Estimated by a model fitted to DFT

estimated hybrid DFT (HSE06) predicts that the (Be_i–Zr_Mg) defect complex in magnesium oxide (MgO) has a binding energy of the complex for Fermi energy at the conduction band edge (energy cost of separating the pair) of 0.89 eV. surrogate hybrid DFT (HSE06) gives As on Al's site next to C on O's site in α-Al2O3 [R-3c] a binding energy of the complex for (As_Al-C_O) (q = +4) formed from As_Al (q = +2) + C_O (q = +2) (energy cost of separating the pair) of 0.36 eV. ML-predicted hybrid DFT (HSE06) gives the (N_i–Hf_Zr) defect complex in monoclinic ZrO2 [P21/c, monoclinic] a binding energy of the complex for (Hf_Zr-N_i) (q = +2) formed from Hf_Zr (q = 0) + N_i (q = +2) (energy cost of separating the pair) of 0.03 eV. ML-predicted hybrid DFT (HSE06) predicts that interstitial Be next to interstitial Cu in C [Fd-3m] has a binding energy of the complex for (Be_i-Cu_i) (q = 0) formed from Be_i (q = 0) + Cu_i (q = 0) (energy cost of separating the pair) of 1.7 eV. surrogate hybrid DFT (HSE06) predicts that the (Re_Ga–Re_Ga) defect complex in indium gallium zinc oxide (InGaZnO4) [P2/m, monoclinic] (compositionally ordered alloy) has a binding energy of the complex for Fermi energy at the valence band edge (energy cost of separating the pair) of -4.71 eV. estimated hybrid DFT (HSE06) gives Bi on C's site next to S on Si's site in 4H-SiC [P63mc] a binding energy of the complex for Fermi energy at the valence band edge (energy cost of separating the pair) of -0.69 eV. ML-predicted hybrid DFT (HSE06) gives the (Cu_i–V_Hf) defect complex in monoclinic HfO2 [P21/c, monoclinic] a binding energy of the complex for neutral defects (energy cost of separating the pair) of 6.87 eV. surrogate hybrid DFT (HSE06) gives Sr on In's site next to interstitial F in bixbyite In2O3 [Ia-3] a binding energy of the complex for (Sr_In-F_i) (q = 0) formed from Sr_In (q = 0) + F_i (q = 0) (energy cost of separating the pair) of 0.87 eV. estimated hybrid DFT (HSE06) gives the (F_i–Zr_Mo) defect complex in 2H-MoS2 [P63/mmc, hexagonal] a binding energy of the complex for (Zr_Mo-F_i) (q = -3) formed from Zr_Mo (q = -2) + F_i (q = -1) (energy cost of separating the pair) of -0.56 eV. surrogate hybrid DFT (HSE06) predicts that the (Cu_i–Si_S) defect complex in zincblende ZnS has a binding energy of the complex for Fermi energy at mid-gap (energy cost of separating the pair) of 1.34 eV. estimated hybrid DFT (HSE06) predicts that Sc on Hf's site next to Zn on Hf's site in HfZrO4 [Pc] (an ordered alloy) has a binding energy of the complex for neutral defects (energy cost of separating the pair) of 0.82 eV. ML-estimated hybrid DFT (HSE06) predicts that the (V_P–Zr_In) defect complex in indium phosphide (InP) has a binding energy of the complex for (Zr_In-V_P) (q = 0) formed from Zr_In (q = +1) + V_P (q = -1) (energy cost of separating the pair) of 0.47 eV. ML-estimated hybrid DFT (HSE06) gives the (K_i–Mg_Sc) defect complex in C-type Sc2O3 a binding energy of the complex for Fermi energy at the conduction band edge (energy cost of separating the pair) of 0.31 eV. ML-hybrid DFT (HSE06) predicts that N on As's site next to interstitial Ni in CuAu-I ordered InGaAs2 [P-4m2] (an ordered alloy) has a binding energy of the complex for (N_As-Ni_i) (q = +1) formed from N_As (q = 0) + Ni_i (q = +1) (energy cost of separating the pair) of 0.17 eV. estimated hybrid DFT (HSE06) predicts that the (Ni_Al–Ga_Al) defect complex in aluminum nitride (AlN) has a binding energy of the complex for (Ga_Al-Ni_Al) (q = -2) formed from Ga_Al (q = 0) + Ni_Al (q = -2) (energy cost of separating the pair) of -0.06 eV. ML-hybrid DFT (HSE06) gives the (P_Ga–C_Ga) defect complex in gallium nitride (GaN) a binding energy of the complex for Fermi energy at the valence band edge (energy cost of separating the pair) of -0.09 eV. estimated hybrid DFT (HSE06) predicts that the (N_i–Ti_Be) defect complex in wurtzite BeO has a binding energy of the complex for neutral defects (energy cost of separating the pair) of 3.81 eV. estimated hybrid DFT (HSE06) gives the (Ti_Y–C_Y) defect complex in cubic Y2O3 a binding energy of the complex for (C_Y-Ti_Y) (q = +4) formed from C_Y (q = +3) + Ti_Y (q = +1) (energy cost of separating the pair) of 0.32 eV. ML-estimated hybrid DFT (HSE06) gives the (Fe_Sn–Al_Sn) defect complex in α-SnO [P4/nmm, tetragonal] a binding energy of the complex for (Al_Sn-Fe_Sn) (q = +1) formed from Al_Sn (q = 0) + Fe_Sn (q = +1) (energy cost of separating the pair) of 0.26 eV. ML-estimated hybrid DFT (HSE06) predicts that the (Be_Zn–Al_Zn) defect complex in zinc telluride (ZnTe) has a binding energy of the complex for (Al_Zn-Be_Zn) (q = +1) formed from Al_Zn (q = +1) + Be_Zn (q = 0) (energy cost of separating the pair) of 0.07 eV. estimated hybrid DFT (HSE06) predicts that Li on Si's site next to Mn on Si's site in β-Si3N4 [P63/m] has a binding energy of the complex for neutral defects (energy cost of separating the pair) of 1.79 eV. estimated hybrid DFT (HSE06) gives the (Mg_Zn–Hf_Zn) defect complex in zinc selenide (ZnSe) a binding energy of the complex for neutral defects (energy cost of separating the pair) of 0.1 eV. ML-estimated hybrid DFT (HSE06) predicts that the (Si_i–C_i) defect complex in Si has a binding energy of the complex for neutral defects (energy cost of separating the pair) of 3.27 eV. surrogate hybrid DFT (HSE06) gives Re on W's site next to interstitial Li in 2H-WSe2 [P63/mmc] a binding energy of the complex for (Re_W-Li_i) (q = +1) formed from Re_W (q = 0) + Li_i (q = +1) (energy cost of separating the pair) of -0.09 eV. ML-hybrid DFT (HSE06) gives the (Co_i–Lu_Ti) defect complex in rutile TiO2 a binding energy of the complex for neutral defects (energy cost of separating the pair) of 2.95 eV. ML-estimated hybrid DFT (HSE06) predicts that the (Li_i–Ti_Ga) defect complex in monoclinic Ga2O3 has a binding energy of the complex for Fermi energy at the conduction band edge (energy cost of separating the pair) of 0.03 eV. ML-hybrid DFT (HSE06) gives Cl on As's site next to Li on Ga's site in zinc-blende GaAs [F-43m] a binding energy of the complex for (Cl_As-Li_Ga) (q = 0) formed from Cl_As (q = +2) + Li_Ga (q = -2) (energy cost of separating the pair) of 2.01 eV. surrogate hybrid DFT (HSE06) predicts that the (S_i–Cu_W) defect complex in 2H-WS2 [P63/mmc, hexagonal] has a binding energy of the complex for (Cu_W-S_i) (q = -1) formed from Cu_W (q = -1) + S_i (q = 0) (energy cost of separating the pair) of 0.89 eV. ML-estimated hybrid DFT (HSE06) predicts that the (Ti_Sr–C_O) defect complex in tetragonal TiSrO3 [I4/mcm, tetragonal] has a binding energy of the complex for neutral defects (energy cost of separating the pair) of 1.62 eV. surrogate hybrid DFT (HSE06) predicts that the (C_i–Ga_Ge) defect complex in Ge has a binding energy of the complex for (Ga_Ge-C_i) (q = +1) formed from Ga_Ge (q = -1) + C_i (q = +1) + h⁺ (energy cost of separating the pair) of 0.81 eV. ML-hybrid DFT (HSE06) predicts that the (Zn_i–Be_Zn) defect complex in zinc oxide (ZnO) has a binding energy of the complex for (Be_Zn-Zn_i) (q = +2) formed from Be_Zn (q = 0) + Zn_i (q = +2) (energy cost of separating the pair) of 0.86 eV. surrogate hybrid DFT (HSE06) gives the (V_Si–Sn_Ge) defect complex in zincblende Si0.5Ge0.5 [F-43m, cubic] (compositionally ordered alloy) a binding energy of the complex for (Sn_Ge-V_Si) (q = +1) formed from Sn_Ge (q = 0) + V_Si (q = +1) (energy cost of separating the pair) of 0.72 eV.